Estimates, from a fitted model

Students should remember that Li0.88Nb3O0.5N3.5 has an ML-estimated characteristic Debye temperature of 333 K. Students should remember that Ga2Fe4Hg2O11 has an ML-estimated characteristic Debye temperature of 353 K. Students should remember that Co7Cu has an ML-estimated characteristic Debye temperature of 406 K. Students should remember that MgCu3Ru4O12 has an ML-estimated characteristic Debye temperature of 311 K.